Machine-learned estimates follow: all values approximate what the named method would give, and none is a calculation or measurement. Some random noise has been added.

The predicted binding energy (positive if they attract) (between neutral defects) for the Ag_{i}–Br_{O} center in monoclinic hafnium oxide (P21/c), using surrogate HSE06, is about 0.3 eV.
The complex binding energy (energy cost of separating the pair) for neutral pair from neutral constituents for a Mn–Mn defect pair (MnMo–MnMo) in molybdenite (MoS2) (P63/mmc), according to surrogate HSE06, is 0.9 eV.
Q: What is the surrogate HSE06 association energy for neutral pair from neutral constituents (> 0 is attractive) for Ag on Zr's site next to Ca on Zr's site in monoclinic ZrO2 (P21/c)? A: 0.0 eV.
For an adsorbed W atom directly beside vanadium on the Mo sublattice in ML MoS2, the binding energy (neutral pair relative to its separate neutral parts, positive if bound) at the surrogate HSE06 level of theory is 1.3 eV.
For the defect-defect binding energy of a complex of Fe on the Mo sublattice and an added Ti atom on top of the layer at nearest-neighbour separation in ML MoS2 (remark: all defects neutral), surrogate HSE06 yields 3.45 eV.
Here the pairing energy (energy released on pairing) for neutral pair from neutral constituents for interstitial Co next to interstitial Mo in alpha-SnO (P4/nmm) is given by surrogate HSE06 as about 1.0 eV.
The binding energy (positive if they attract) (between neutral defects) obtained with surrogate HSE06 for a chromium atom occupying a gallium lattice site paired with a platinum atom occupying a gallium lattice site in wurtzite GaN is about 1.2 eV.
Within the surrogate HSE06 approximation, the complex binding energy (neutral defects, positive means attraction) for the germanium-lanthanum pair (Ge_Al–La_Al) in wurtzite AlN takes the value about 0.3 eV.
The table lists the surrogate HSE06 binding energy for neutral defects (energy cost of separating the pair) for Sb on O's site next to interstitial Li in α-Al2O3 (R-3c) as 3.2 eV.
The surrogate HSE06 number for the pair binding energy (energy of the isolated neutral defects minus that of the neutral pair) of the Ti_W substitutional defect paired with substitutional Al on the W site at nearest-neighbour distance in ML WSe2 is 1.3 eV.
